At the ML-r2SCAN meta-GGA level, the crystalline WLa/a-Al2O3 interface, with 2 O/nm² at the interface (remark: a learned potential made the glass) shows an unrelaxed W_sep of 3.07 J/m2.

According to ML-r2SCAN meta-GGA, the InAl/a-Al2O3 interface, with 4.5 O/nm² at the interface (remark: a learned potential made the glass) has an unrelaxed W_sep of 2.67 J/m2.

According to ML-r2SCAN meta-GGA, the AlNi/a-Al2O3 interface (remark: a learned potential made the glass) has an unrelaxed W_sep of 1.56 J/m2.

At the ML-r2SCAN meta-GGA level, the W3Tc/a-ZrO2 interface (remark: a learned potential made the glass) shows an unrelaxed W_sep of 3.07 J/m2.